A fitted model's guesses (not calculations)

Within ML-r2SCAN+rVV10, a-S0.58Se0.36Ge0.06 (remark: a learned potential made the glass) is found to have a Young's modulus of 10.6 GPa.

An isolated Ru impurity in Ga (Im-3m) was studied in ML-r²SCAN, where its heat of solution from its element equals -0.69 eV.

a-Te0.52In0.42S0.06 was studied in ML-r2SCAN with HSE06's shift (remark: a learned potential made the glass; this method failed a lab check), where its estimated Tauc gap equals 0.91 eV.

Within ML-HSE06, Au1 Br10 Y6 (P-1) is found to have an estimated band gap of 0.31 eV.

Within an ML model of a dielectric-dependent hybrid with spin–orbit coupling, the junction between LaAlO3 and K0.5Na0.5NbO3, (001) orientation, at the in-plane lattice constant of La0.5Bi0.5ScO3 (remark: this method failed a lab check) is found to have an electron barrier from the first layer into the second of -2.13 eV.

Within ML-r2SCAN+rVV10, the (201) surface of Mg3Si2Ag6GeSe12 (P1) is found to have an ionization potential of 5.64 eV.

the junction between β-Ga2O3 and β-AlGaO3, (−201) orientation, at the in-plane lattice constant of β-Al0.25In0.25Ga1.5O3 was studied in an ML model of a dielectric-dependent hybrid with spin–orbit coupling (remark: this method failed a lab check), where its electron barrier from the first layer into the second equals 0.82 eV.

Al vacancy hopping in Al1 Zr4 (Pnma) (path: the easiest) was studied in ML-HSE06 on a learned potential's paths, where its migration barrier equals 1.30 eV.

Within an ML model of the study of a defect (r2SCAN+rVV10, against HSE06's band edges), an interstitial Cl atom in Ba1 Nd2 O5 Zn1 (I4/mcm) (remark: further charges may be stable) is found to have a defect's formation energy in mid-gap, under the growth that favours it of 4.26 eV.

Within ML-DD-r2SCANH with spin-orbit coupling, Mg5 P4 Sr1 (Pmmn) is found to have an estimated band gap of 2.16 eV.

Within ML-r2SCAN with hybrid band edges, a-Ta2Ti2O9 on an InGaAs2 substrate (remark: a learned potential made the glass; this method failed a lab check) is found to have an electron barrier of 1.72 eV.

Al8 Co1 La2 (P4/mmm) was studied in ML-r²SCAN, where its bulk modulus equals 77 GPa.